# Properties predicted by machine learning for real and hypothetical materials (not calculations)

[ML-r2SCAN+rVV10] double-layer ThNBr (remark: this method failed a lab check): work of separation W_sep = 0.37 J m-2
[ML-r2SCAN+rVV10] Sr5SnSe6 (P63mc): estimated E_g = 1.9 eV